Values estimated by a neural network for materials that may not exist (not first-principles results):

[ML-r²SCAN+U] K₃Zn₂O₄ [No. 43] (remark: without LO-TO splitting): highest zone-center phonon frequency = 605 cm-1
[ML-r²SCAN+rVV10] HfSiAs glass (atomic ratio Hf:Si:As = 19:60:21) (remark: a learned potential made the glass): Young's modulus = 96 GPa
[ML-r²SCAN+rVV10 with HSE06 band edges] AlTi₄N₃(0001) contact to CoAl₂O₄(110) (remark: this method failed a lab check): electron barrier = 2.6 eV
[ML-r2SCAN] Pb3Ta on amorphous Al2O3 (remark: a learned potential made the glass): unrelaxed work of separation = 0.3 J/m²